Values estimated by a neural network for possibly hypothetical materials

Compound, Space group, System, Theory, Remark, Result
Ta0.92La0.08O2.42 glass, -, -, ML-r²SCAN+rVV10, a learned potential made the glass, formation energy -3.09 eV/atom
Au2ZnIn2, Pmmn, "neutral v_Au, Au-rich growth conditions", ML-DFT (r2SCAN), -, E_form 0.86 eV
"strontium titanate–Sr0.5Pb0.5TiO3 heterointerface, (001) orientation, at the in-plane lattice constant of PrScO3", -, -, an ML model of a dielectric-dependent hybrid with spin–orbit coupling, this method failed a lab check, valence band offset Ev(SrTiO3) − Ev(Sr0.5Pb0.5TiO3) -0.58 eV
"AlAs0.25Sb0.75–In0.1875Al0.8125As0.875Sb0.125 heterointerface, (001) orientation, at the in-plane lattice constant of InP", -, -, ML-HSE06 with spin–orbit coupling, this method failed a lab check, valence band offset Ev(AlAs0.25Sb0.75) − Ev(In0.1875Al0.8125As0.875Sb0.125) 0.49 eV
"hafnium silicon aluminum oxynitride glass (Si/(Hf+Si+Al) = 0.35, Al/(Hf+Si+Al) = 0.27, N/(N+O) = 0.13)", -, -, ML-r²SCAN+rVV10, a learned potential made the glass, mass density (ρ) 5.56 g/cm3
iridium (111) coating on zinc blende-type silicon carbide (110), -, -, ML-r²SCAN+rVV10 with HSE06 band edges, -, Ec − EF at the interface 0.90 eV
monolayer Bi2Se3 on Ta2Se, -, -, ML-r²SCAN+rVV10, -, unrelaxed work of adhesion 0.33 J/m²
"NiTa in contact with hafnium oxide, with 7 interfacial O atoms per nm²", -, -, ML-DFT (r2SCAN), a learned potential made the glass; this method failed a lab check, effective work function (EWF) 4.25 eV
CdTe, P6_422, "Ag_Cd, at the chemical potential limit most favorable to the defect", ML-r²SCAN+rVV10 with HSE06 band edges, further charges may be stable, defect formation energy at mid-gap 0.31 eV
NaOH·H2O, C2/m, -, ML-r²SCAN+rVV10, without LO-TO splitting, highest-frequency Γ mode without LO–TO splitting 3731 cm-1
HgCd2Te3, Cc, -, ML-r²SCAN+rVV10, -, r2SCAN-BTE orientationally averaged lattice thermal conductivity at 300 K in the isotopically pure limit 0.86 W/(m K)
NiGeO3(11-20) slab, R3c, -, ML-r²SCAN+U, -, valence band maximum below the vacuum level 6.94 eV
TiV10Si7Sb9, P4mm, -, ML-DFT (r2SCAN), -, ΔEf -0.31 eV/atom
"In0.5Al0.5As0.9375Sb0.0625–magnesium selenide heterointerface, (001) orientation, at the in-plane lattice constant of In0.875Al0.125As", -, -, ML-HSE06 with spin–orbit coupling, this method failed a lab check, conduction band offset Ec(MgSe) − Ec(In0.5Al0.5As0.9375Sb0.0625) 0.60 eV
iridium oxide (110) contact to 1L bismuth telluride, -, -, ML-r²SCAN+rVV10, -, unrelaxed work of adhesion 1.39 J/m²
amorphous Y69Ge22Ta9 oxide, -, -, ML-r²SCAN with HSE06's shift, a learned potential made the glass; this method failed a lab check, predicted Tauc optical gap 5.18 eV